Estimates for ideal, clean interfaces

P6/mmm YGa2 (10-11)/P63/mcm Sc5Si3 (10-10) was studied in ML-estimated r2SCAN+rVV10, where its work per unit area to separate the interface into two free surfaces equals 2.36 J/m2. Within ML-estimated r2SCAN+rVV10, Fm-3m Rb2Te(110) on F-43m ScNiSb(110) is found to have a work per unit area to separate the interface into two free surfaces of 0.81 J/m2. Within ML-estimated r2SCAN+rVV10, Cmmm Nb5B6 (010)/P63/mmc Os (0001) is found to have a work per unit area to separate the interface into two free surfaces of 5.27 J/m2. Pm-3m YZn(100) on Pnma Sr2Si(100) was studied in ML-estimated r2SCAN+rVV10 (remark: this method failed a lab check: work of separation), where its work per unit area to separate the interface into two free surfaces equals 1.44 J/m2. Within ML-estimated r2SCAN+rVV10, Pmmn CuTe (001)/I4/mmm SrGa4 (112) is found to have a work per unit area to separate the interface into two free surfaces of 0.62 J/m2. Within ML-estimated r2SCAN+rVV10, P42/mmc PtS (110)/R-3m Sr2NBr (10-11) is found to have a work per unit area to separate the interface into two free surfaces of 1.29 J/m2. Within ML-estimated r2SCAN+rVV10, P63/mmc MgMoN2 (10-10)/R-3 CrGeTe3 (0001) is found to have a work per unit area to separate the interface into two free surfaces of 0.94 J/m2. Within ML-estimated r2SCAN+rVV10, Cmcm Sr3Sn2O7 (100)/Fdd2 Sr3P4 (110) is found to have a work per unit area to separate the interface into two free surfaces of 0.81 J/m2. P-3m1 Pd3P2S8 (0001)/P42/mmc PtS (100) was studied in ML-estimated r2SCAN+rVV10, where its work per unit area to separate the interface into two free surfaces equals 0.82 J/m2. Within ML-estimated r2SCAN+rVV10, P4/mmm MnGa (001)/P-3m1 Li2CeP2 (0001) (remark: this method failed a lab check: work of separation) is found to have a work per unit area to separate the interface into two free surfaces of 1.67 J/m2. Pmmn TaNi3 (010)/R-3c Ti2O3 (0001) was studied in ML-estimated r2SCAN+rVV10, where its work per unit area to separate the interface into two free surfaces equals 2.82 J/m2. Within ML-estimated r2SCAN+rVV10, P6/mmm FeSn(0001) on Fm-3m Th(111) is found to have a work per unit area to separate the interface into two free surfaces of 2.96 J/m2.